Machine-learning estimates, not calculations

Within surrogate HSE06, Sc substituting for Hf adjacent to Na occupying one Hf site in monoclinic HfO2 (remark: shallow levels aren't counted) is found to have a ε(0/-1) referenced to the valence band edge of 0.88 eV. Be on In's site next to Zn on In's site in bixbyite In2O3 was studied in ML-predicted HSE06 (remark: shallow levels aren't counted), where its transition level above valence band (-1/-2) equals 1.73 eV. Within ML-HSE06, the N_P-V_P pair in zinc-blende InP (remark: shallow levels aren't counted) is found to have a +3/+1 level, VBM-referenced of 0.28 eV. A nearest-neighbor pair of a F atom occupying a C site and an As atom occupying a C site in 4H-SiC was studied in surrogate HSE06 (remark: shallow levels aren't counted), where its +4/+2 ionization level above the VBM equals 0.28 eV. Within ML-estimated HSE06, a nearest-neighbor pair of Sc on the Ge site and a Ga atom occupying a Si site in SiGe, ordered as zinc blende (the real alloy is random) (remark: shallow levels aren't counted) is found to have a E(0/-1) − E_VBM of 0.17 eV. Within ML-predicted HSE06, the 1NN complex of Sc at a site normally held by Hf with one Fe atom in an interstitial position in hafnon, HfSiO4 (remark: shallow levels aren't counted) is found to have a +1/0 ionization level above the VBM of 3.24 eV. A nearest-neighbor pair of a N_i interstitial and a Li atom occupying a Ca site in cubic CaF2 was studied in ML-predicted HSE06 (remark: shallow levels aren't counted), where its +3/+2 charge-state transition energy above the VBM equals 0.24 eV. Within estimated HSE06, Ag at a Si site next to a Co atom at an interstitial site in silicon (remark: shallow levels aren't counted) is found to have a transition level above valence band (0/-1) of 0.8 eV.